Estimates, from a fitted model

Columns: ML-estimated forbidden gap [eV]; ML-estimated static dielectric constant; ML-estimated bulk modulus B [GPa]; ML-estimated enthalpy of formation ΔH_f [eV/at.]
LaErSe3 (lanthanum erbium selenide) is 1.5 20 68 -2.17
Be5In2Se8 [F-43m] is 2.8 9 59 -0.79
SnS0.3Se1.7 is 1.3 18 33 -0.45
Ni3WO6 (nickel tungsten oxide) [Pa-3, #205] is 2.8 13 180 -1.65
CsAg2Br3 (cesium silver bromide) [Cmcm, #63] is 3.6 7.2 12 -1.03
InAs0.71P0.29 is 0.62 14 61 -0.32
BaAgSbSe3 is 1.6 21 32 -0.93
BeF0.7Cl1.3 is 8.8 4.1 16 -2.34
Ge3Bi2.8Y0.2O10.5 is 3.7 18 65 -1.70
Li6Gd2MnTe4S3 is 2.0 14 42 -1.42
LiMnAl3F12 (lithium manganese aluminum fluoride) is 8.1 6.0 80 -3.64
K3TbP2S8 [C2/c, #15] is 3.1 9 21 -1.26
Ba4Nb3SbO12 is 3.2 43 120 -3.00
Dy2O7Ru2 is 0.66 17 200 -2.50
Cs0.4Rb0.6ClO4 is 7.8 5.6 17 -0.75
KNdS1.3Se0.7 is 3.2 11 42 -2.09
Ca3.35Pr0.66Bi0.6P2.4 (calcium praseodymium bismuth phosphide) is 0.9 20 52 -1.30
LaCoB4.4Ce0.6O10 [P2_1/c, #14] is 3.5 11 150 -2.92
Cd0.7Ba0.3S (cadmium barium sulfide) is 2.7 12 50 -1.27
YbTmSe2.88S0.12 is 1.5 18 66 -2.02
S0.9Ca0.1 is 2.6 6.9 13 -0.48
LiGa0.49In0.51Te2 (lithium gallium indium telluride) [I-42d, #122] is 1.9 9 30 -0.70
Br2H8N4O2Re2Se is 2.5 5.7 16 -0.48
SnAg(PSe3)2 is 1.6 18 30 -0.23